formula	symmetry	theory	unscreened plasma frequency [eV]
In₂W₂O₅	Pbca	ML-r2SCAN	2.35
Ca4ZnGa3	C2	ML-r2SCAN	2.94
Zn₂InN	R3̄m	ML-r2SCAN	5.88
Mg₄Ga₁₆AgAu₃	Pca2₁	ML-r2SCAN	4.79
Zr₂Pd₅Zn₄	Fmmm	ML-r2SCAN	3.10
CuNb₂	Cmcm	ML-r2SCAN	4.94
Pt₃AuBi₂Mg₆	R3̄	ML-r2SCAN	4.02
Ba2In7Ga	P-4m2	ML-r2SCAN	3.77
Al₂Ga₃Sn₅Ge₂Sb₃	Cm	ML-r2SCAN+rVV10	1.56
V₃Fe₃Al₂	R3m	ML-r2SCAN	1.46
La₂MgRh₄Sb₃	P4̄m2	ML-r2SCAN	3.08
Ni₃CuAl₄	P4/mmm	ML-r2SCAN	6.41
V₂RhPd₉	P4/mmm	ML-r2SCAN	3.40
Ca₃YbHf₂TaN₆	P2/m	ML-r2SCAN	2.50
Nb₁₂IrAu₃	Pmmm	ML-r2SCAN	2.51
ZnFeTaGe	F-43m	ML-r2SCAN	4.17